compound & symmetry & case & theory & remark & result \\
\hline
Hf4TiSn3O16 & P2 & - & ML-DFT-r2SCAN & - & shear modulus 82 GPa \\
NiIr$_{2}$O$_{6}$ (nickel iridium oxide) & P321 & (10$\bar{1}$0) surface plane & ML-DFT-r2SCAN & - & surface energy 1.73 J/m2 \\
ordered CdTe$_{0.2}$Se$_{0.8}$ & I4/m & - & ML-DFT-HSE06 & - & electronic permittivity 9.2 \\
S1 Se1 U1(100) surface & Pnma & - & ML-r2SCAN+D4 & - & surface energy 0.75 J/m2 \\
HfRe intermetallic & Pm$\bar{3}$m & (211) surface plane & ML-DFT-r2SCAN & - & surface energy 2.96 J/m2 \\
Si0.6875Ge0.3125/Si0.25Ge0.75 on Si0.75Ge0.25(001) & - & - & ML-HSE06+SOC & this method failed a lab check & electron barrier from the first layer into the second 0.19 eV \\
W16SO3 & R3 & (11-20) surface & ML-DFT-r2SCAN & - & work function 4.46 eV \\
a-La$_{0.51}$K$_{0.25}$Hf$_{0.14}$Y$_{0.1}$O$_{0.774}$N$_{0.364}$ & - & - & ML-r2SCAN+rVV10 & a learned potential made the glass & density 5.87 g/cm³ \\
MgPd$_{5}$Ga$_{2}$ intermetallic & I4/mmm & - & ML-DFT-r2SCAN & - & plasma frequency 5.04 eV \\
amorphous 56.4SiO$_{2}$–28.2Y$_{2}$O$_{3}$–15.4GeO$_{2}$ (mol%) & - & - & ML-r2SCAN with HSE06's shift & a learned potential made the glass; this method failed a lab check & predicted Tauc gap 5.91 eV \\
amorphous 31.8Ga$_{2}$O$_{3}$–23.3K$_{2}$O–45ZnO (mol%) & - & - & ML-r2SCAN+rVV10 & a learned potential made the glass & formation energy -1.89 eV/atom \\
Ag$_{2}$CdSnTe$_{4}$ (silver cadmium tin telluride) & I$\bar{4}$2m & Ag-on-Cd antisite defect & ML-r2SCAN+rVV10 with HSE06 band edges & further charges may be stable & transition level above valence band (0/-1) 0.03 eV \\
F12 Hg1 Mg9 O21 V2 & C2/c & - & ML-r2SCAN+rVV10 & - & hole mass 12.6 m_e \\
HfTl/amorphous HfO$_{2}$ & - & - & ML-DFT-r2SCAN & a learned potential made the glass & unrelaxed work of separation 1.70 J/m² \\
Ti5In4Si5Au6 & P-62m & - & ML-DFT-r2SCAN & - & plasma frequency 2.17 eV \\
amorphous 55Al$_{2}$O$_{3}$–45SrO (mol%) & - & - & ML-r2SCAN with HSE06's shift & a learned potential made the glass; this method failed a lab check & predicted Tauc gap 5.28 eV \\